Crystal & Symmetry & Functional & Imaginary part of the interband dielectric function at 0.75 eV \\
\hline
Ca4Ta5Mo4RhAu2 & P63mc & ML-DFT-r2SCAN & 56 \\
LaGa2PdB & P4/mmm & ML-DFT-r2SCAN & 31.0 \\
YSc₃Ag₈Ge₄ & R-3m & ML-DFT-r2SCAN & 25.7 \\
Th₃AuN & Imma & ML-DFT-r2SCAN & 53 \\
Mg₄AgZn₃ & P4/mmm & ML-DFT-r2SCAN & 67 \\
La₂Zn₂Cu₂PdAu & F-43m & ML-DFT-r2SCAN & 55 \\
Ba₂CuGa₇ & P-4m2 & ML-DFT-r2SCAN & 35.9 \\
CuAg₂Zn₉ & P4/mmm & ML-DFT-r2SCAN & 26.0 \\
ScNb₆Rh₆ & P6/mmm & ML-DFT-r2SCAN & 71 \\
La2Sc3As3PdRh3 & P4mm & ML-DFT-r2SCAN & 29.8 \\
SrCu₃Zn₂ & Cmcm & ML-DFT-r2SCAN & 64 \\
LaPt₅Sb₂ & Immm & ML-DFT-r2SCAN & 44.0 \\
LaYSn₂ & P4/mmm & ML-DFT-r2SCAN & 35.4 \\
Ca₃Pd₆Al₂ & Im-3m & ML-DFT-r2SCAN & 44.0 \\
La₈AuGe₃Te₄ & R-3m & ML-r2SCAN+rVV10 & 14.4 \\
WGaGe & F222 & ML-DFT-r2SCAN & 12.2 \\
WSiSn & P3₂12 & ML-DFT-r2SCAN & 15.2 \\
BaSr₂Al₂Si₄Rh₃ & R-3m & ML-DFT-r2SCAN & 24.8 \\
Sr₄Pt₂C & R-3m & ML-DFT-r2SCAN & 20.8 \\
BaNi₂Rh & R-3m & ML-DFT-r2SCAN & 36.0 \\
Ni3RuGe2 & Pmc21 & ML-DFT-r2SCAN & 50.1 \\
Sc4Ti2Co5Cu & P4mm & ML-DFT-r2SCAN & 30.2 \\
NbV₉Rh₃W & Cm & ML-DFT-r2SCAN & 82 \\
AgAu₃Sn₂ & Cmcm & ML-DFT-r2SCAN & 69 \\
Zr₁₅Zn₁₆Cu₅Rh₃ & Cm & ML-DFT-r2SCAN & 55 \\
Ru₃Al₂Si₄ & Cmcm & ML-DFT-r2SCAN & 7.3 \\
Hf3Sc3Al2Ga2 & P42/mmc & ML-DFT-r2SCAN & 46.0 \\
LaAl & Pmma & ML-DFT-r2SCAN & 44.4 \\
MnRh₁₅Sn₄ & P4/mmm & ML-DFT-r2SCAN & 77 \\
Pd₃Bi₅Te & P3m1 & ML-DFT-r2SCAN & 71 \\
La₄Mn₅Au₂ & P2/m & ML-DFT-r2SCAN & 52 \\
Cr5Au3 & Cmmm & ML-DFT-r2SCAN & 28.5 \\